{"compound": "cobalt technetium oxide (CoTc2O8)", "space_group": "P-3m1", "method": "ML-r2SCAN+U+rVV10", "distance to the next conduction band of its spin [eV]": 0.03}
{"compound": "Ag3Y3NpS8", "space_group": "R-3m", "method": "ML-r2SCAN", "distance to the next conduction band of its spin [eV]": 0.01}
{"compound": "rubidium zinc cobalt fluoride (Rb2ZnCoF6)", "space_group": "P4/mmm", "method": "ML-r2SCAN+U", "distance to the next conduction band of its spin [eV]": 0.64}
{"compound": "SrYMnFeO6", "space_group": "R3", "method": "ML-r2SCAN+U", "distance to the next conduction band of its spin [eV]": 0.28}
{"compound": "C7H11BrMoN2O", "space_group": "P-1", "method": "ML-r2SCAN+rVV10", "distance to the next conduction band of its spin [eV]": 0.03}
{"compound": "CoSnH4", "space_group": "C2/m", "method": "ML-r2SCAN+U", "distance to the next conduction band of its spin [eV]": 0.43}
{"compound": "potassium chromium iron fluoride (K6Cr3Fe2F24)", "space_group": "P-3m1", "method": "ML-r2SCAN+U", "distance to the next conduction band of its spin [eV]": 0.49}
{"compound": "Fe3CrTl2(PO4)6", "space_group": "R3", "method": "ML-r2SCAN+U", "distance to the next conduction band of its spin [eV]": 0.10}
{"compound": "manganese oxide (Mn14O15)", "space_group": "P-1", "method": "ML-r2SCAN+U", "distance to the next conduction band of its spin [eV]": 0.42}
{"compound": "NpWO4(OH)2", "space_group": "P-1", "method": "ML-r2SCAN", "distance to the next conduction band of its spin [eV]": 0.17}
{"compound": "Ni16SnSi7O32", "space_group": "P-43m", "method": "ML-r2SCAN+U", "distance to the next conduction band of its spin [eV]": 0.02}
{"compound": "Mn7(LiPO4)4(PO4)2", "space_group": "P-1", "method": "ML-r2SCAN+U", "distance to the next conduction band of its spin [eV]": 0.44}